Machine-learning estimates, not calculations

Crystal; Functional; Remark; Work of separation [J/m2]
cubic cobalt aluminide (110)/cubic gallium arsenide (110) interface; ML-r2SCAN+rVV10; this method failed a lab check: work of separation; 1.93
rhombohedral molybdenum disulfide (0001)/wurtz-stannite AgCd2GaS4(110) interface; ML-r2SCAN+rVV10; -; 0.25
cubic cobalt aluminide (110)/Td-TaIrTe4(001) interface; ML-r2SCAN+rVV10; -; 0.98
rhombohedral bismuth telluride (0001)/cubic cadmium fluoride (111) interface; ML-r2SCAN+rVV10; -; 0.28